# Estimates from a network trained on simulations (not first-principles results)

According to ML-HSE, NaRaGaS3 (space group Pnma) has an estimated band gap of 3.42 eV.

According to ML-HSE, BaTe2(PO4)3 (space group Immm) has an estimated band gap of 0.07 eV.

At the ML-HSE level, NaMgCl3 (space group Pnma) shows an estimated band gap of 6.61 eV.

According to ML-DD-r2SCANH, BeGaBS4 (space group I-4) has an estimated band gap of 4.24 eV.

At the ML-HSE level, Sr3GeI2 (space group C2/m) shows an estimated band gap of 0.85 eV.

According to ML-PBE0, K2Na2TaSi3SbO13 (space group P23) has an estimated band gap of 6.44 eV.

At the ML-HSE level, Na4HgCl8 (space group C2/m) shows an estimated band gap of 1.87 eV.

At the ML-HSE level, Al15CrN16 (space group P3m1) shows an estimated band gap of 2.28 eV.

According to ML-HSE, CaSr2Mg6N6 (space group P-31m) has an estimated band gap of 3.02 eV.

At the ML-HSE level, FrLiCO3 (space group P2_1/c) shows an estimated band gap of 5.96 eV.

According to ML-GW (G₀W₀@r2SCAN), Mg2ZnSe2S (space group Cmc2_1) has an estimated band gap of 4.34 eV.

According to ML-HSE06+D3, HgCdTe2 (space group R3m) has an estimated band gap of 0.56 eV.

According to ML-HSE, Li3(O2)F (space group P63/mmc) has an estimated band gap of 4.79 eV.

At the ML-HSE level, BaPt4CdB2 (space group I-42m) shows an estimated band gap of 0.00 eV.

At the ML-GW (G₀W₀@r2SCAN) level, CdBr2 (space group P-3m1) shows an estimated band gap of 4.99 eV.

At the ML-HSE level, SrNiIrAs2 (space group I-4m2) shows an estimated band gap of 0.00 eV.

At the ML-HSE level, C20H26N4NiO8 (space group P-1) shows an estimated band gap of 3.79 eV.

At the ML-DD-r2SCANH level, Na3Si6AgO14 (space group C2/c) shows an estimated band gap of 7.00 eV.

According to ML-HSE, Ra2Cd2Sb4MoO15 (space group P1) has an estimated band gap of 1.51 eV.

According to ML-HSE, K2MgH4 (space group I4/mmm) has an estimated band gap of 4.51 eV.

At the ML-HSE level, Mg24Zn4Ni3SnO32 (space group I4/mmm) shows an estimated band gap of 1.69 eV.

According to ML-HSE, ZnTa3Se8 (space group R32) has an estimated band gap of 0.00 eV.

At the ML-HSE level, C16H17NO5S (space group P-1) shows an estimated band gap of 3.78 eV.

At the ML-HSE level, Pr2NiI2 (space group R-3m) (remark: 4f levels left out) shows an estimated band gap of 0.06 eV.

At the ML-HSE level, Hg3Se2S (space group Cmc2_1) shows an estimated band gap of 0.05 eV.

According to ML-HSE, MgSnN2 (space group I-42d) has an estimated band gap of 2.17 eV.

According to ML-HSE, Rb3Er6Np2P8Au9S39 (space group P2_1/c) (remark: 4f levels left out) has an estimated band gap of 2.52 eV.

According to ML-HSE, KBiGeS4 (space group P21/c) has an estimated band gap of 2.68 eV.

At the ML-DD-RSH-CAM with spin-orbit coupling level, LaIn4B3O12 (space group P-1) shows an estimated band gap of 6.02 eV.

At the ML-HSE level, Mg2Fe3AlS8 (space group R-3m) shows an estimated band gap of 1.45 eV.

According to ML-HSE, K2Th2Se5 (space group Cmc2_1) has an estimated band gap of 2.51 eV.

According to ML-GW (G₀W₀@r2SCAN), TlAuS (space group Cmce) has an estimated band gap of 1.07 eV.